Machine-learning estimates, not calculations

crystal, symmetry, case, method, remark, result
In2O3, -, "substitutional Cd on the In sublattice diffusing with a In vacancy [-4], bixbyite", ML-predicted r2SCAN, -, migration barrier 2.11 eV
monoclinic HfO2, P21/c, single Si atom replacing Hf paired with an interstitial Mn atom at nearest-neighbour distance, estimated HSE06, shallow levels aren't counted, 0/-1 ionization level above the VBM 4.24 eV
rutile SnO2, P42/mnm, complex of fluorine on the oxygen site and titanium in place of one tin atom, surrogate HSE06, -, energy released by the reaction F_O(+1) + Ti_Sn(+1) → F_O–Ti_Sn(+2) -0.03 eV
"zircon, ZrSiO4", -, single Ni atom replacing Zr as a nearest neighbour of one Hf atom in place of a host Si atom, surrogate HSE06, shallow levels aren't counted, position of the +2/+1 level above the VBM 0.05 eV
cubic yttrium(III) oxide, -, vanadium interstitial defect complexed with a vanadium interstitial defect, estimated HSE06, -, "E_b (vanadium_i¹⁺ + vanadium_i²⁺ -> (vanadium_i–vanadium_i)³⁺, isolated defects minus complex) -0.08 eV"
h-BN, P63/mmc, Nb occupying one B site in the first coordination shell of the Sb_B substitutional defect, ML-estimated HSE06, shallow levels aren't counted, thermodynamic charge transition level (-1/-2) from the valence band 4.99 eV
bixbyite Sc2O3, -, nearest-neighbour pair of the Fe_Sc substitutional defect and Ge at a site normally held by Sc, estimated HSE06, -, complex binding energy for total charge 0 0.48 eV
TiO2, I41/amd, "calcium hopping via vacancies, anatase, on Ti's site, paired with a vacancy of Ti, charge -6", estimated r2SCAN, -, migration barrier 2.16 eV
hexagonal La2O3, P-3m1, nearest-neighbor pair of substitutional strontium on the lanthanum sublattice and substitutional gallium on the lanthanum sublattice, ML-HSE06, shallow levels aren't counted, 0/-1 level relative to the VBM 0.74 eV
zinc-blende InP, F-43m, C on P's site next to Ga on P's site, estimated HSE06, -, association energy for C_P(-1) + Ga_P(0) → C_P–Ga_P(-1) 0.36 eV
rhombohedral LiTaO3, -, interstitially diffusing Pd [+1], ML-r2SCAN, -, migration energy 1.34 eV
θ-Al2O3, -, extra Li atom between lattice sites paired with a vacant Al site at nearest-neighbour distance, ML-predicted HSE06, shallow levels aren't counted, ε(+1/0) above the valence band maximum 0.39 eV
sphalerite-type CdTe, -, Li on the Cd sublattice directly beside substitutional Ti on the Cd site, estimated HSE06, -, charge-conserving binding energy for Li_Cd(-1) + Ti_Cd(+1) → Li_Cd–Ti_Cd(0) 0.29 eV
4H-SiC, P63mc, first-neighbour pair formed by a single F interstitial and interstitial N, ML-predicted HSE06, shallow levels aren't counted, transition level above valence band (-1/-2) 2.37 eV
sinoite (Si2N2O), -, chlorine substituting for oxygen next to potassium at a silicon site, estimated HSE06, -, complex binding energy for total charge -4 -0.16 eV
InGaZnO4, P2/m, "La on In's site next to a vacancy of Zn, an ordered alloy", ML-HSE06, -, binding energy (positive if they attract) (Fermi level at the valence band's top) 0.15 eV